Surrogate-model predictions

We ran ML-HSE06 on an aluminum atom occupying a silicon site next to platinum on the carbon site in 3C-SiC [F-43m] and found that its pair binding energy for a Fermi level at mid-gap is 1.27 eV.
When the Cu interstitial with the Fe_Ge substitutional defect as its nearest neighbour in diamond-cubic Ge is calculated with ML-HSE06, the binding energy for E_F pinned at the conduction band's bottom is 0.29 eV.
We ran ML-predicted HSE06 on N occupying one O site in the first coordination shell of Al on the Si sublattice in α-quartz SiO2 and found that its binding energy of the pair in charge state -2 is -1.78 eV.
When an extra, interstitial Ti atom beside a Se_O substitution in anatase TiO2 [I41/amd] is calculated with ML-estimated HSE06, the binding energy (positive if they attract) (Fermi level at mid-gap) is 0.06 eV.
We ran surrogate HSE06 on a nearest-neighbor pair of an extra, interstitial H atom and an Al atom occupying a Ga site in ZB GaAs and found that its binding energy (Fermi level at the conduction band's bottom) is 0.24 eV.
When Ba substituting for Al paired with a Sn atom occupying an Al site in wurtzite AlN is calculated with ML-estimated HSE06, the binding energy (positive if they attract) (Ba_Al(-1) + Sn_Al(+1) → Ba_Al–Sn_Al(0)) is 0.57 eV.
We ran surrogate HSE06 on the 1NN complex of an extra Li atom between lattice sites with a single Sb atom replacing Y in bixbyite Y2O3 and found that its binding energy (positive if they attract) (Fermi level at the conduction band's bottom) is 1.05 eV.
When the Fe_Ga-Cl_i pair in hexagonal GaN is calculated with surrogate HSE06, the stabilization energy of the pair in Fe_Ga(0) + Cl_i(+1) → Fe_Ga–Cl_i(+1) is 0.38 eV.
When Br on O's site next to Lu on In's site in bixbyite In2O3 is calculated with ML-HSE06, the binding energy (positive if they attract) (Br_O(+3) + Lu_In(0) → Br_O–Lu_In(+3)) is 0.05 eV.
We ran ML-estimated HSE06 on interstitial F paired with a K atom at an interstitial site in diamond cubic Si [Fd-3m] and found that its energy gain upon F_i(+1) + K_i(+1) → F_i–K_i(+2) is -0.08 eV.
When Mn on Hf's site next to Ti on Hf's site in monoclinic HfO2 is calculated with ML-HSE06, the E_B (neutral) is 0.12 eV.
We ran ML-HSE06 on a N interstitial beside a H atom at an interstitial site in diamond (C) and found that its binding energy with pair and constituents neutral is 3.65 eV.
When the O interstitial and substitutional Zn on the Cd site on neighbouring sites in zinc-blende CdTe is calculated with estimated HSE06, the neutral binding energy is 0.13 eV.
We ran estimated HSE06 on the N interstitial paired with the N_As substitutional defect at nearest-neighbour distance in zinc-blende AlAs and found that its binding energy (positive if they attract) (N_As(0) + N_i(0) → N_As–N_i(0)) is 0.8 eV.
When the Sc_Ga-C_i complex in β-Ga2O3 is calculated with ML-HSE06, the complex binding energy, Sc_Ga(0) + C_i(+2) → Sc_Ga–C_i(+2) is 0.07 eV.
When the H_i defect adjacent to Se occupying one O site in wurtzite ZnO is calculated with ML-predicted HSE06, the charge-neutral pair binding energy is 0.09 eV.